Learned estimates of DFT results for known or invented materials (not calculations):

At the ML-r²SCAN level, the (010) surface of ZnTeO4·H2O (space group C2/c, #15) (from the bulk band edges) shows an ionization energy of 7.9 eV. At the ML-r²SCAN+rVV10 level, the (20-1) surface of AgInSeTe (space group Cc, #9) (from the bulk band edges) shows an ionization energy of 5.3 eV. At the ML-r²SCAN+U level, the (110) surface of CaZnCo(PO4)2 (space group C2) (from the bulk band edges) shows an ionization energy of 7.0 eV. According to ML-r²SCAN, the (10-11) surface of Al10Li9O19 (space group R3, #146) (from the bulk band edges) has an ionization energy of 4.9 eV. According to ML-HSE, the (110) surface of Ca3O12W2Zn3 (space group Ia-3d, #230) (from the bulk band edges) has an ionization energy of 7.4 eV. According to ML-HSE, the (100) surface of Li2SnTe3 (space group Cmc21, #36) (from the bulk band edges) has an ionization energy of 5.7 eV. According to ML-r²SCAN, the (100) surface of BiCs2Sb (space group P21/c, #14) (from the bulk band edges) has an ionization energy of 2.2 eV. According to ML-HSE, the (01-1) surface of LuEu(C2O4)(SeO3)·3H2O (space group P-1) (from the bulk band edges) has an ionization energy of 7.8 eV. According to ML-HSE, the (110) surface of HKO (space group Cmc21, #36) (from the bulk band edges) has an ionization energy of 5.2 eV. According to ML-HSE, the (100) surface of Cr6Fe2GeO14 (space group Pnma) (from the bulk band edges) has an ionization energy of 6.6 eV. At the ML-r²SCAN+rVV10 level, the (100) surface of In2La4N6S3Ta2 (space group C2, #5) (from the bulk band edges) shows an ionization energy of 4.4 eV. According to ML-HSE, the (100) surface of CeS2 (space group Fd-3m, #227) (from the bulk band edges) has an ionization energy of 6.4 eV. According to ML-r²SCAN+rVV10, the (010) surface of Ag2GeTe3 (space group Cc, #9) (from the bulk band edges) has an ionization energy of 5.0 eV. At the ML-HSE level, the (100) surface of CaN4Ta2 (space group Cmcm, #63) (from the bulk band edges) shows an ionization energy of 5.3 eV. According to ML-r²SCAN+rVV10, the (20-1) surface of CuHfTe3Tl (space group P21/m, #11) (from the bulk band edges) has an ionization energy of 4.0 eV. According to ML-r²SCAN, the (110) surface of Ca3Li4N6Si2 (space group C2/m, #12) (from the bulk band edges) has an ionization energy of 2.7 eV. According to ML-r²SCAN, the (110) surface of GeO5W (space group C2/c, #15) (from the bulk band edges) has an ionization energy of 8.9 eV. At the ML-r²SCAN level, the (1-21) surface of B44C3 (space group P1, #1) (from the bulk band edges) shows an ionization energy of 5.5 eV. At the ML-HSE level, the (10-10) surface of Li3N (space group P63/mmc, #194) (from the bulk band edges) shows an ionization energy of 3.1 eV. According to ML-r²SCAN, the (010) surface of TlIn3O5 (space group C2/m) (from the bulk band edges) has an ionization energy of 5.8 eV. At the ML-HSE level, the (100) surface of FeO6TeV (space group P42nm, #102) (from the bulk band edges) shows an ionization energy of 8.0 eV. According to ML-r²SCAN+rVV10, the (100) surface of C16H12Br2N4Zn (space group P-1, #2) (from the bulk band edges) has an ionization energy of 6.0 eV. At the ML-HSE level, the (100) surface of F7Fr2Th (space group C2/c, #15) (from the bulk band edges) shows an ionization energy of 8.0 eV. At the ML-r²SCAN level, the (010) surface of O2Zr (space group Pna21, #33) (from the bulk band edges) shows an ionization energy of 7.8 eV.